Output of a DFT surrogate

1. AgCSeO3F3 (space group R-3), (10-10) surface, from the bulk band edges: ML-HSE06 ionization energy 7.41 eV
2. Mg2SrCl8(01-12) slab (space group P-3m1, No. 164), from the bulk band edges: ML-HSE06 ionization energy 8.48 eV